A machine-learned model estimated all of the following values to approximate the stated functional; they are not calculations or measurements. Some random noise has been added.

Note that the ML-estimated r²SCAN+rVV10 impurity-modified work of separation for a film of RuAl(110) on α-MoB-type WB(112) with nitrogen at 5.2 atoms per nm² at the interface (remark: this method has passed no lab check, and failed one on pairs that react) is 3.51 J/m2.
Result for the Ag(111)/TaN(001) (rock salt type) boundary decorated with sulfur impurities at 2.8e14 cm⁻² (remark: this method has passed no lab check, and failed one on pairs that react), ML-estimated r²SCAN+rVV10 level, relaxed separation work (lower of the values for leaving the impurity on the film or on the substrate): about 1.5 J/m2.
ML-estimated r²SCAN+rVV10 puts the relaxed work of separation for Os(0001) on wurtzite-type BeO(11-20) with sulfur at 0.92 monolayer coverage where the two meet (remark: this method failed a lab check: a work of adhesion's change between two substrates) at about 0.3 J/m2.
Here the work of separation after relaxation for an interface holding an amount of carbon equivalent to 0.86 ML between Mo(110) and rock salt-type NbC(001) (remark: this method has passed no lab check, and failed one on pairs that react) is given by ML-estimated r²SCAN+rVV10 as 2.1 J/m2.
